Machine-learning estimates, not calculations

According to ML-HSE06, an As_Al substitution paired with a manganese atom at an interstitial site in wurtzite AlN has a binding energy with the Fermi level at mid-gap of 0.57 eV.

At the estimated HSE06 level, a Zr atom occupying a Ga site beside Y at a Ga site in InGaZnO4 (P2/m) (an ordered alloy) shows a binding energy of the pair in charge state +1 of 0.15 eV.

According to surrogate HSE06, the Y_Zr-Cl_i complex in monoclinic ZrO2 has a Fermi-level-dependent binding energy at the host's own trapped hole's level of 0.76 eV.

According to estimated HSE06, substitutional Fe on the Hf sublattice next to interstitial H in monoclinic HfO2 (P21/c) (remark: shallow levels aren't counted) has a +2/+1 level, VBM-referenced of 0.35 eV.

According to surrogate r2SCAN, vacancy-assisted Ta on Zn sites (with V_Zn) carrying total charge +1 in zinc-blende ZnSe has a migration enthalpy of 1.73 eV.

At the estimated HSE06 level, one Ga atom in place of a host Hf atom paired with one O atom in an interstitial position at nearest-neighbour distance in Hf0.5Zr0.5O2 in hafnia's polar orthorhombic form, with Hf and Zr in alternate (001) planes shows a binding energy (attraction positive) for Ga_Hf(-1) + O_i(+2) → Ga_Hf–O_i(+1) of 1.15 eV.

At the estimated HSE06 level, calcium replacing a tungsten atom paired with zinc in place of one tungsten atom in bulk 2H-WSe2 (remark: shallow levels aren't counted) shows a thermodynamic charge transition level (-2/-3) from the valence band of 1.22 eV.

According to ML-HSE06, the +3 state of Br_i in zinc-blende BAs has a migration barrier of 2.36 eV.

At the ML-predicted HSE06 level, migration of interstitial iron in Ge (Fd-3m) (diamond-cubic, charge +2) shows a hopping barrier for long-range diffusion of 0.51 eV.

At the ML-r2SCAN level, migration of interstitial As in GaN (P63mc) (wurtzite, charge +5) shows a migration barrier of 2.02 eV.

At the ML-estimated HSE06 level, Se substituting for P paired with an extra Cu atom between lattice sites at nearest-neighbour distance in zinc-blende InP (remark: shallow levels aren't counted) shows an energy of the +2/0 transition above the valence band top of 1.35 eV.

At the estimated HSE06 level, the nearest-neighbour pair of Nb substituting for Cu and the S-on-O substitution in cuprite Cu2O shows a stabilization energy of the pair in Nb_Cu(0) + S_O(0) → Nb_Cu–S_O(0) of 0.09 eV.

According to ML-predicted HSE06, the nearest-neighbour configuration of a single Te atom replacing S and the Ga-on-Mo substitution in bulk 2H-MoS2 (remark: shallow levels aren't counted) has a E(-1/-2) − E_VBM of 0.62 eV.

According to ML-DFT-HSE06, vanadium substituting for Si next to an interstitial Li atom in 4H-SiC (P63mc) (remark: shallow levels aren't counted) has a charge-state transition level (+/2+) referenced to the VBM of 0.63 eV.

According to surrogate HSE06, an interstitial Cu atom and an interstitial Ni atom on neighbouring sites in MgO (Fm-3m) (remark: shallow levels aren't counted) has a thermodynamic +1/-1 level above the valence band of 5.74 eV.

At the ML-estimated HSE06 level, Be on the Al site next to Y at an Al site in alpha-Al2O3 shows a binding energy at E_F = the valence band's top of 0.26 eV.